Co(0001) on TeO2(100) (paratellurite structure) by ML-r2SCAN+rVV10 (remark: this method failed a lab check) => interfacial cleavage energy 1.1 J m⁻²
K2Si2O5 (I4/m) by ML-DFT-r2SCAN => formation energy -2.7 eV/atom
ordered Zr₀.₇₅Ti₀.₂₅Ni₄P₂ (R-3m, No. 166) by ML-DFT-r2SCAN => direction-averaged coefficient of linear thermal expansion (CLTE) at 300 K 11 ×10⁻⁶ K⁻¹
InGeO₃ (P-31m, No. 162), F_O, in the growth environment that most promotes this defect by ML-r2SCAN with HSE06 band edges (remark: further charges may be stable) => midgap formation energy -0.1 eV
ZrPtGe(101)/TiS₂(0001) interface by ML-r2SCAN+rVV10 with HSE06 band edges (remark: this method failed a lab check) => electron barrier height 0.2 eV
YInO₃/AgNbO₃ heterojunction on SrHf₀.₂₅Ti₀.₇₅O₃(001) by an ML model of a dielectric-dependent hybrid + spin-orbit coupling (remark: this method failed a lab check) => conduction-band edge of AgNbO₃ above that of YInO₃ -2.0 eV
Ta(110) contact to ML GaTe by ML-r2SCAN+rVV10 with HSE06 band edges (remark: this method failed a lab check) => electron barrier height 0.7 eV
Y2Si2(Si2) (Pm), (100) surface by ML-DFT-r2SCAN => surface energy σ 0.9 J m⁻²
Cu5SeS4 (P-1), (010) surface by ML-DFT-r2SCAN => surface energy σ 0.4 J m⁻²
Ta₃Ti₂Si₄(101) (C2, No. 5) by ML-DFT-r2SCAN => surface energy σ 2.4 J m⁻²
MnNi₆Ge (Fm-3m, No. 225), neutral V_Ge, Ge-rich conditions by ML-DFT-r2SCAN => defect formation enthalpy ΔHf 2.9 eV
YMnW₂O₈ (P2, No. 3) by ML-r2SCAN+U+rVV10 (remark: without LO-TO splitting) => highest optical phonon frequency at Γ 864 cm-1
Sr₂SnS₄ (I4/mmm, No. 139) by ML-DFT-r2SCAN => static dielectric constant 27
Cs₂GeO₂ (P-1, No. 2), Ag_Ge by an ML model of the study of a defect (r2SCAN+rVV10, against HSE06's band edges, with one trapped carrier's self-interaction removed) (remark: further charges may be stable) => ΔHf of the defect at EF = E_VBM + Eg/2 in its most favorable growth limit 1.2 eV
CrNiGeO₆ (P4₂nm, No. 102) by ML-r2SCAN+U => hole eff. mass 2.4 m_0
AlTi₂NbO₈(010) (Cmmm, No. 65) by ML-r2SCAN+U => surface energy σ 0.8 J m⁻²
strontium in copper at 850 K by ML-DFT-r2SCAN => grain boundary segregation free energy -1.9 eV
Hf₃Mg₉Ti₁₀Mn₁₂Nb₂ (P4/mmm, No. 123) by ML-DFT-r2SCAN => room-temperature resistivity 71 μΩ-cm
TlAs₄O₁₂ (Pbcn, No. 60) by ML-r2SCAN+U => hole eff. mass 6 m_0
ordered Ba₀.₂Sr₀.₈Te (C2/m, No. 12) by ML-TASK => estimated bandgap energy 3.0 eV
Hf₃Sc₈Ga (R3m, No. 160) by ML-DFT-r2SCAN => plasma frequency 1.7 eV
iron(III) selenide (C2/c, No. 15), Li_Se by ML-DFT-HSE06 (remark: further charges may be stable) => (+/0) level relative to the valence band maximum 0.9 eV
PbZrO₃/KTa₀.₅Sb₀.₅O₃ heterojunction on NaSbO₃(001) by an ML model of a dielectric-dependent hybrid + spin-orbit coupling (remark: this method failed a lab check) => conduction-band edge of KTa₀.₅Sb₀.₅O₃ above that of PbZrO₃ 0.8 eV
RuOCl₃ (P2₁2₁2₁, No. 19) by ML-DFT-r2SCAN => estimated bandgap energy 0.6 eV
CuV₂CS₂ (P2₁2₁2, No. 18) by ML-DFT-r2SCAN => bulk modulus B 141 GPa
Pt(111) on a BeAl₂O₄(100) substrate by ML-r2SCAN+rVV10 with HSE06 band edges => electron barrier height 5.9 eV
RbNa₂NiO₂ (I4/mmm, No. 139) by ML-DFT-r2SCAN => ε∞ (r2SCAN) 3.6
glassy Si₃₄Te₆₆ by ML-DFT-HSE06 (remark: a learned potential made the glass) => estimated band gap (tail states excluded) 1.8 eV
La6SmV3O18 (P3), La migration by the vacancy mechanism, charge: 3, path: the easiest by ML-r2SCAN on a learned potential's paths => migration barrier 1.9 eV
Er2Nb3Al8InAsRu4 (Cm), (20-1) surface by ML-DFT-r2SCAN => surface energy σ 1.7 J m⁻²
Ir(001) on a B₂O₃(01−11) substrate by ML-r2SCAN+rVV10 (remark: this method failed a lab check) => interfacial cleavage energy 0.5 J m⁻²
Rb₂Na₅Mg₃Sn₄As₇(100) (I-4, No. 82), from the bulk band edges by ML-DFT-r2SCAN => valence band maximum below the vacuum level 3.5 eV